Neural-network predictions for materials that may not exist:

* KYMgCl<sub>6</sub> (P-31c): ML-r²SCAN+rVV10 E<sub>f</sub> -2.47 eV atom⁻¹
* Rb<sub>7</sub>InCl<sub>4</sub>F<sub>4</sub> (R3m): ML-r²SCAN E<sub>f</sub> -2.44 eV atom⁻¹
* VN<sub>2</sub>H (R3m): ML-r²SCAN+rVV10 E<sub>f</sub> -0.74 eV atom⁻¹
* Zr<sub>4</sub>ZnFeCu<sub>2</sub> (P2/m): ML-r²SCAN E<sub>f</sub> -0.12 eV atom⁻¹